Surrogate-model predictions

| Compound | Functional | Remark | Work of separation [J/m²] |
|---|---|---|---|
| P4/mmm FePt(100) on top of P6/mmm YCu5(10-10) | estimated r2SCAN+rVV10 | - | 3.63 |
| Im-3m Ta(110) on Pnnm FeSe2(101) | estimated r2SCAN+rVV10 | this method failed a lab check: work of separation | 3.2 |
| P-3m1 TiTe2(0001) on top of Fm-3m Ir(100) | estimated r2SCAN+rVV10 | - | 1.89 |
| K(110) in contact with CeO2(111) | estimated r2SCAN+rVV10 | this method failed a lab check: a work of adhesion's change between two substrates | 1.03 |
| Fd-3m LaRu2(111) on Fm-3m ScAs(100) | estimated r2SCAN+rVV10 | - | 1.66 |
| Fm-3m LiCl(100) on Cmmm CdUO4(010) | estimated r2SCAN+rVV10 | - | 0.45 |
| P6_3/mmc Li3As(10-10) on top of I4/mmm Bi2O2Se(101) | estimated r2SCAN+rVV10 | - | 0.87 |
| C2/m Sr2Ru3O10(100) on top of C2 Ni5Ge3(110) | estimated r2SCAN+rVV10 | - | 1.88 |
| Cmcm ZrSi(001) on top of P-31m BaSb2O6(10-11) | estimated r2SCAN+rVV10 | this method failed a lab check: work of separation | 2.46 |
| P4/mmm NbIr(110) on top of I4mm Pb2ZrTiO6(110) [perovskite (100)] | estimated r2SCAN+rVV10 | this method failed a lab check: work of separation | 2.94 |
| I4/mcm CuAl2(211) on top of P6_3/mmc Cd(0001) | estimated r2SCAN+rVV10 | - | 1.42 |
| P4/mmm MnPt(101) on top of P6_3/mmc Mg(0001) | estimated r2SCAN+rVV10 | - | 2.54 |
| Pnma TlAgTe(100) on P3221 SiO2(10-10) | estimated r2SCAN+rVV10 | - | 1.21 |
| Im-3m Li(110) on top of Pm-3n V3Sn(110) | estimated r2SCAN+rVV10 | - | 2.14 |
| I4/mmm Pt2Si(101) on Fm-3m Co2FeSi(111) | estimated r2SCAN+rVV10 | - | 4.63 |
| R-3m MoB2(10-11) on P63/mmc Mo2GaC(10-12) | estimated r2SCAN+rVV10 | - | 4.33 |